Estimates, from a fitted model

# ML-estimated lattice constant [Angstrom]
Ag₅Pb₁.₉₂Hg₀.₀₈O₆ (space group P-31m): 6.262
Mn₀.₆₄Cd₀.₃₆Se (space group P6₃mc): 4.707
KO8 (space group P6222): 7.31
Tb₂Co₀.₉Si₂.₈₆Al₀.₀₈ (space group P6/mmm): 7.56
Na₂Au₀.₄Ga₀.₆ (space group I4/mcm): 8.58
CaAu₂F₈ (space group P4/mcc): 6.68
TiCuS₂ (space group I-42d): 4.582
YGa₄Fe₃O₁₂ (space group Im-3): 7.74
Ca₁₉Ag₈O₇ (space group Fm-3m): 8.03
CsTaF₆ (space group R-3): 7.97
LaSn3Au (space group I4mm): 4.740
Sc₂ZnSe₂.₈S₁.₂ (space group Fd-3m): 10.63
RbScF₄ (space group I4₁/a): 6.187
SrAlSnH (space group P3m1): 4.427
Zn₅Si₀.₂₆P₀.₇₄Al₂ (space group I4/mcm): 9.22
Al₀.₈B₀.₂N (space group P6₃mc): 4.026